Within ML-r²SCAN, quasi-harmonic to first order, yttrium germanide (Y₂Ge) (space group No. 63) is found to have a r²SCAN orientation-averaged coefficient of linear thermal expansion at room temperature of 11.3 10⁻⁶/K. Within ML-r²SCAN, quasi-harmonic to first order, lanthanum molybdenum carbide (La₂Mo₄C₅) (space group No. 87) is found to have a r²SCAN orientation-averaged coefficient of linear thermal expansion at room temperature of 5.7 10⁻⁶/K. Ti2WO7 (space group P21/m) was studied in ML-r²SCAN, quasi-harmonic to first order, where its r²SCAN orientation-averaged coefficient of linear thermal expansion at room temperature equals 5.5 10⁻⁶/K. Within ML-r²SCAN, quasi-harmonic to first order, La3Y3B7O3 (space group P63/mcm) is found to have a r²SCAN orientation-averaged coefficient of linear thermal expansion at room temperature of 8.3 10⁻⁶/K. Sr₂Zn₆In₃FeRhAu₂ (space group No. 160) was studied in ML-r2SCAN, where its direction-averaged coefficient of linear thermal expansion (CLTE) at room temperature equals 16.9 10⁻⁶/K. hafnium iron germanide (Hf₇Fe₁₇Ge₈) (space group No. 225) was studied in ML-r2SCAN, where its direction-averaged coefficient of linear thermal expansion (CLTE) at room temperature equals 9.7 10⁻⁶/K. Within ML-r²SCAN, quasi-harmonic to first order, Y2CuGa3 (space group Pmm2) is found to have a r²SCAN orientation-averaged coefficient of linear thermal expansion at room temperature of 12.4 10⁻⁶/K. Within ML-r²SCAN+rVV10, Bi₂OSe₂ (space group No. 129) is found to have a direction-averaged coefficient of linear thermal expansion (CLTE) at room temperature of 15.3 10⁻⁶/K. Y2Cu5Nb2Al3 (space group C2/m) was studied in ML-r²SCAN, quasi-harmonic to first order, where its r²SCAN orientation-averaged coefficient of linear thermal expansion at room temperature equals 10.7 10⁻⁶/K. Within ML-r²SCAN, quasi-harmonic to first order, ScPd2Zn (space group Fm-3m) is found to have a r²SCAN orientation-averaged coefficient of linear thermal expansion at room temperature of 15.8 10⁻⁶/K. Within ML-r²SCAN, quasi-harmonic to first order, Mg₂Ga₂Fe₉Sn₂₁Pb₃ (space group No. 22) is found to have a r²SCAN orientation-averaged coefficient of linear thermal expansion at room temperature of 16.6 10⁻⁶/K. Hf₃GeB₃Mo₆ (space group No. 156) was studied in ML-r²SCAN, quasi-harmonic to first order, where its r²SCAN orientation-averaged coefficient of linear thermal expansion at room temperature equals 6.1 10⁻⁶/K. Within ML-r²SCAN, quasi-harmonic to first order, IrPO₄ (space group No. 74) is found to have a r²SCAN orientation-averaged coefficient of linear thermal expansion at room temperature of 3.9 10⁻⁶/K. CaH₂₀C₃₄N₄O₈ (space group No. 9) was studied in ML-r²SCAN, quasi-harmonic to first order, where its r²SCAN orientation-averaged coefficient of linear thermal expansion at room temperature equals 16.8 10⁻⁶/K. the Nb-Pt compound NbPt₃ (space group No. 139) was studied in ML-r²SCAN, quasi-harmonic to first order, where its r²SCAN orientation-averaged coefficient of linear thermal expansion at room temperature equals 8.3 10⁻⁶/K. Within ML-r²SCAN, quasi-harmonic to first order, strontium platinum tin oxide (SrPtSn₂O₆) (space group No. 65) is found to have a r²SCAN orientation-averaged coefficient of linear thermal expansion at room temperature of 6.0 10⁻⁶/K.